Properties predicted by machine learning for possibly hypothetical materials:

Within ML-r2SCAN, Cu2InSiS4 (Fmm2) (remark: without LO-TO splitting) is found to have a highest zone-center phonon frequency of 508 cm-1.
CdReO4I (C2/m) was studied in ML-r2SCAN, where its mean electron effective mass equals 4 m_e.
Within ML-r2SCAN, Au2Ga on BP(110) is found to have an interface energy of 1.3 J/m².
Within ML-r2SCAN, the (100) surface plane of LaBO2Te (Cmc21) (from the bulk band edges) is found to have an ionization energy of 4.4 eV.
Within ML-HSE06+SOC, Al0.8125Ga0.1875As0.125P0.875/In0.25Ga0.75P on InAs(110) (remark: this method failed a lab check) is found to have a hole barrier from the first layer into the second of -0.3 eV.
Within ML-r2SCAN+rVV10, La2TbSb2 (P4/mbm) is found to have a shear modulus of 36 GPa.
Within ML-r2SCAN, CdGeP2 (cadmium germanium phosphide) (I-42d) (temperature: 300) is found to have a mean lattice thermal conductivity with one isotope of each element at 300 K by the Boltzmann equation in r2SCAN of 15 W/(m K).
Within ML-r2SCAN, the (100) surface plane of CaLaGe2 (Amm2) is found to have a work function of 2.4 eV.
Rb4Mg6Tl10Zn3F32 (P-3m1) was studied in ML-r2SCAN, where its mean electron effective mass equals 0.7 m_e.
Within ML-r2SCAN with HSE06's shift, amorphous La27.27Ti8.33Hf1.52Si0.76O62.12 (remark: a learned potential made the glass; this method failed a lab check) is found to have a predicted Tauc gap of 4.7 eV.
The (010) surface plane of La2HfVN5 (Cmc21) was studied in ML-r2SCAN, where its ionization energy equals 4.9 eV.
Within ML-r2SCAN, Sr4Ca (C2/m) is found to have a predicted band gap of 0.0 eV.
The (11-2) surface of C15H13N5O (P-1) (from the bulk band edges) was studied in ML-HSE06, where its ionization energy equals 6.1 eV.
a crystalline W3Lu electrode on ZrO2, with 7 interfacial O atoms per nm² was studied in ML-r2SCAN (remark: a learned potential made the glass; this method failed a lab check), where its effective work function equals 3.7 eV.
Within ML-HSE06+SOC, GaN/Mg0.1875Zn0.8125O on In0.3125Al0.6875N(10−10) (remark: this method failed a lab check) is found to have a hole barrier from the first layer into the second of 0.2 eV.
Within ML-r2SCAN, the (210) surface plane of antiperovskite Ca3GeN is found to have a surface energy of 0.9 J/m2.
Within ML-r2SCAN, Sr23CoNb4O32 (Cm) is found to have a bulk modulus of 93 GPa.
KSmF4 (Imm2) (absolute temperature 300 K) was studied in ML-r2SCAN, where its isotopically pure lattice thermal conductivity equals 3.0 W/(m K).
the β-Sb2O3/β-Al1.25In0.25Ga0.5O3 heterojunction, (010) orientation, at the in-plane lattice constant of β-Al1.25In0.25Ga0.5O3 was studied in an ML model of a dielectric-dependent hybrid+SOC (remark: this method failed a lab check), where its electron barrier from the first layer into the second equals 0.7 eV.
BeThN2 (P21/m) was studied in ML-r2SCAN, where its bulk modulus equals 165 GPa.
Within ML-r2SCAN, the (110) surface plane of MnNi6Al (Fm-3m) is found to have an adsorption energy of NH3 by r2SCAN of -1.0 eV.
amorphous AsTeSe (atomic ratio As:Te:Se = 27:60:13) was studied in ML-r2SCAN+rVV10 (remark: a learned potential made the glass), where its formation energy equals 0.1 eV/atom.
Within ML-r2SCAN, Ca2La3Ir2 (C2/m) is found to have a plasma frequency of 2.4 eV.
Within ML-r2SCAN, Al2SiO5 (Pnnm) is found to have an electronic permittivity of 2.6.
Within ML-r2SCAN+rVV10, KGe2Si5Sb (R3m) is found to have a bulk modulus of 54 GPa.
Within ML-r2SCAN, quasi-harmonic to first order, Ba4Zn (P-6m2) is found to have a mean linear thermal expansion at 300 K by r2SCAN of 21 10⁻⁶/K.
Within ML-r2SCAN, NaPtAlO4 (Imma) is found to have a mean electron effective mass of 1.0 m_e.
Within ML-r2SCAN, the Nb_Li + Li_Nb antisite pair in LiNb2O5 (P63/mmc) (charge: 0) is found to have an energy to exchange two nearby atoms of 2.5 eV.
Sr2PtO3 (Immm) was studied in ML-r2SCAN, where its shear modulus equals 60 GPa.
Within ML-r2SCAN, amorphous Sb90La10 oxide (remark: a learned potential made the glass) is found to have a formation energy of -1.9 eV/atom.
the CuPd (110)/InTaO4 (010) interface was studied in ML-r2SCAN+rVV10 with HSE06 band edges, where its electron barrier equals 2.2 eV.
Within ML-r2SCAN+rVV10, SrCaAl4Te8 (R-3) (absolute temperature 300 K) is found to have an isotopically pure lattice thermal conductivity of 0.7 W/(m K).